Estimates only: a machine-learned model predicted what each named method would give, and no value below is a calculation or measurement. Some random noise has been added.

For a layer of NiAl(110) on a substrate of N-ended ε-TaN-type TaN(11-21) with 5.7e14 Si atoms per square centimetre sandwiched between them (remark: not checked against measurements), the relaxed separation work (lower of the values for leaving the impurity on the film or on the substrate) at the surrogate r2SCAN level of theory is about 1.9 J/m².
The entry for an interface between Tl (hcp) and Si(001) containing S occupying one Si site (remark: an idealized interface) records the surrogate r2SCAN interfacial segregation energy (energy at the preferred interface site, taking the semiconductor interior as zero) as -2.6 eV.
If you need the dopant segregation energy (positive if the dopant prefers the semiconductor interior to every interface site) for interstitial O in the interfacial region of WGe2/Si(001) (remark: an idealized interface), surrogate r2SCAN gives -0.59 eV.
Surrogate HSE06 neutral binding energy (referenced to the two isolated neutral defects, positive if pairing is favoured) for the Mn interstitial immediately neighbouring a single Ni interstitial in SiGe, ordered as zinc blende (the real alloy is random): 1.03 eV.
Checked the surrogate r2SCAN segregation energy (negative when the best interface site is more stable than a site inside the semiconductor) for the Ti interstitial placed at the amorphous Al0.6Ti0.4O1.7-on-Si(001) interface (remark: an idealized interface; a learned potential made the glass) and got -0.9 eV.
If you need the work of separation (relaxed separated slabs minus the joined interface, per unit area, with the impurity on its preferred side) for an overlayer of Ag(111) on Si-ended V3Si(111) (A15 structure) with Mn at a coverage of 0.69 ML at the buried interface (remark: this method has passed no lab check, and failed one on pairs that react), surrogate r2SCAN+rVV10 gives 2.5 J/m².
Method: surrogate HSE06; property: pair binding energy (neutral charge states, negative if unbound); structure: Mg at a site normally held by Al adjacent to the Se_As substitutional defect in AlAs; value: about 2.5 eV.
For a single Cr atom replacing N as a nearest neighbour of interstitial vanadium in Si2N2O (Cmc21), we find the surrogate HSE06 binding energy (separated minus paired, all defects neutral) to be about 4.9 eV.
We consider the 1NN complex of one Re atom in place of a host B atom with a single C atom replacing N in BN (P63/mmc), for which the surrogate HSE06 neutral-state binding energy is about 1.75 eV.
For the work of separation after relaxation of TiSi(110) (FeB structure) coated with Zr(0001), with 1.3e15 H atoms per square centimetre at the boundary (remark: not checked against measurements), surrogate r2SCAN yields about 2.71 J/m2.
For an interstitial Nb atom at the interface of GdSi (FeB type) on Ge(110) (remark: an idealized interface), surrogate r2SCAN gives the dopant segregation energy as about -4.2 eV.
The value we adopt for the surrogate HSE06 complex binding energy (sum of the two neutral formation energies minus that of the neutral pair) of a single Si atom replacing Ge adjacent to a single O interstitial in Ge (Fd-3m) is 0.95 eV.
The separation energy per unit area (after relaxation, impurity kept on the side that minimizes the energy) obtained with surrogate r2SCAN+rVV10 for an overlayer of Cu(111) on molybdenum disilicide-type WSi2(001) with B at 0.60 monolayer coverage at the buried interface (remark: this method has passed no lab check, and failed one on pairs that react) is 3.0 J/m2.
